# Neural-network predictions for materials that may not exist

We ran ML-HSE06 on Pb$_6$MoO$_6$(BO$_3$)$_2$ (Cmcm) and found that its predicted energy gap is 3.12 eV.
When C22H30NiS4 (C2/m) (at 300 K) is calculated with ML-r2SCAN+rVV10, the lattice thermal conductivity κ$_{pure}$ of isotopically pure material is 1.67 W m-1 K-1.
We ran ML-r2SCAN with HSE06 band edges on the CoGa$_3$/CdS(000$\bar{1}$) interface (remark: this method failed a lab check) and found that its n-type SBH is 0.17 eV.
We ran ML-r²SCAN on Ti$_5$HgSnB$_8$ (P3m1) and found that its predicted energy gap is 0.00 eV.
When K$_3$Rb$_2$Re$_5$O$_{20}$ (Pmm2) is calculated with ML-r²SCAN, the m$_h$* is 21.4 m_0.
We ran ML-r2SCAN+rVV10 on CuHg2Be2InSe6 (P2221) and found that its bulk modulus B$_0$ is 65 GPa.
When SrCu$_2$Se$_2$ (Pm) is calculated with ML-HSE06+D3, the predicted energy gap is 1.65 eV.
When Pt$_{O}$ in C$_{10}$H$_{18}$O$_4$S$_2$ (P2$_1$/c) (in the growth that favours it most) is calculated with ML-r2SCAN+rVV10 with HSE06 band edges (remark: further charges may be stable), the formation energy for E$_F$ in the middle of the band gap is 2.55 eV.
When a NaRhTe$_2$(0001) slab (P$\bar{3}$m1) is calculated with ML-r²SCAN, the IP is 2.08 eV.
We ran ML-r²SCAN on Ca$_2$Mg$_3$Ni$_2$SbPt$_2$ (Immm) and found that its plasma frequency is 3.65 eV.
We ran ML-r2SCAN+rVV10 with HSE06 band edges on 1L-PbI$_2$ supported on NbN(100) (remark: this method failed a lab check) and found that its n-type SBH is 0.09 eV.
We ran ML-r2SCAN+rVV10 on Na$_9$Ac$_3$Sc$_4$In$_2$Se$_{18}$ (P1) (at 300 K) and found that its lattice thermal conductivity κ$_{pure}$ of isotopically pure material is 0.74 W m-1 K-1.